Estimated by a model fitted to DFT

Within estimated HSE06, Fe on Y's site next to interstitial Cl in bixbyite Y2O3 (remark: shallow levels aren't counted) is found to have a transition level for +2/+1 relative to the VBM of 0.66 eV.

Molybdenum substituting for titanium next to a W_Ti substitution in anatase TiO2 was studied in ML-estimated HSE06, where its binding energy (Fermi level at mid-gap) equals -0.26 eV.

Ti migration by the vacancy mechanism in ZnS (F-43m) (zinc-blende, on Zn's site, paired with a vacancy of Zn, charge 0) was studied in ML-r2SCAN, where its long-range migration barrier equals 1.5 eV.

The F_N-Mn_i pair in orthorhombic Si2N2O was studied in estimated HSE06, where its binding energy (positive if they attract) (F_N(0) + Mn_i(0) → F_N–Mn_i(0)) equals 1.48 eV.

Interstitial Co next to interstitial Li in monoclinic ZrO2 (P21/c) was studied in surrogate HSE06, where its binding energy (positive if they attract) (Co_i(-1) + Li_i(-1) → Co_i–Li_i(-2)) equals 0.28 eV.

Within surrogate HSE06, an interstitial N atom in the first coordination shell of Ba at a site normally held by Hf in monoclinic HfO2 (P21/c) (remark: shallow levels aren't counted) is found to have a ε(-1/-3) measured down from the conduction band edge of 2.47 eV.

The C-on-La substitution adjacent to a vacancy left by a missing La atom in A-La2O3 was studied in ML-HSE06, where its binding energy for C_La(+1) + v_La(0) → C_La–v_La(+1) equals 0.88 eV.

Interstitial Ga atoms in charge state -1 in β-Si3N4 was studied in estimated r2SCAN, where its migration barrier equals 0.23 eV.

Lu replacing a Si atom next to interstitial K in α-quartz SiO2 was studied in surrogate HSE06, where its binding energy when E_F lies at the conduction band's bottom equals -0.07 eV.

Within surrogate DFT-HSE06, a pair made of titanium substituting for silicon and vanadium substituting for silicon in 4H-CSi (remark: shallow levels aren't counted) is found to have a (−1/0) defect level below the bottom of the conduction band of 1.15 eV.

Within estimated HSE06, antimony in place of one gallium atom beside substitutional phosphorus on the arsenic sublattice in zinc-blende GaAs is found to have a binding energy of the complex formed via P_As(0) + Sb_Ga(+2) + e⁻ → P_As–Sb_Ga(+1) of 0.13 eV.

P on S's site next to interstitial Mn in bulk 2H-MoS2 was studied in ML-predicted HSE06, where its charge-neutral pair binding energy equals 2.08 eV.

Within surrogate HSE06, Mn on In's site next to Si on O's site in bixbyite In2O3 (remark: shallow levels aren't counted) is found to have a +4/+2 thermodynamic level (from VBM) of 1.73 eV.

Interstitial O beside a Li_Hf substitution in HfZrO4 (Pc) (an ordered alloy) was studied in ML-predicted HSE06 (remark: shallow levels aren't counted), where its E(-3/-5) − E_VBM equals 2.82 eV.

Within ML-estimated HSE06, Nb substituting for Cu beside In in place of one Cu atom in cuprite (Cu2O) is found to have a charge-conserving binding energy for In_Cu(+1) + Nb_Cu(+2) → In_Cu–Nb_Cu(+3) of -0.88 eV.

Nb on W's site next to interstitial Na in 2H-WS2 (P63/mmc) was studied in ML-predicted HSE06, where its binding energy (positive if they attract) (Nb_W(-1) + Na_i(+1) → Nb_W–Na_i(0)) equals 0.46 eV.

Te replacing an As atom beside Ga at an Al site in zinc-blende AlAs was studied in estimated HSE06, where its pair binding energy at total charge +1 equals 0.08 eV.

A complex of substitutional Be on the Zn site and N occupying one Te site at nearest-neighbour separation in zinc-blende ZnTe was studied in surrogate HSE06, where its binding energy (positive if they attract) (Be_Zn(0) + N_Te(-1) → Be_Zn–N_Te(-1)) equals -0.06 eV.

Within ML-r2SCAN, the +2 state of Cr interstitial in AlN (wurtzite) is found to have a migration enthalpy of 2.33 eV.

Substitutional As on the O sublattice paired with a Cl atom occupying an O site in HfSiO4 (I41/amd) was studied in ML-estimated HSE06, where its reaction energy gain for As_O(+2) + Cl_O(+1) → As_O–Cl_O(+3) equals 0.03 eV.

The Be_C-Mn_i complex in C (Fd-3m) was studied in estimated HSE06 (remark: shallow levels aren't counted), where its +2/+1 level relative to the VBM equals 0.28 eV.

Within ML-estimated HSE06, a single As atom replacing Ge with the Be interstitial as its nearest neighbour in tetragonal GeO2 is found to have a binding energy of the pair in charge state +1 of 1.93 eV.

Within ML-estimated HSE06, the Re_Al-Ti_Al complex in α-Al2O3 (R-3c) is found to have a binding energy of the complex formed via Re_Al(+4) + Ti_Al(+1) → Re_Al–Ti_Al(+5) of -1.96 eV.

Within ML-estimated HSE06, a nearest-neighbor pair of a F atom at an interstitial site and Cl substituting for N in hexagonal GaN is found to have a binding energy associated with Cl_N(+2) + F_i(-1) → Cl_N–F_i(+1) of 1.39 eV.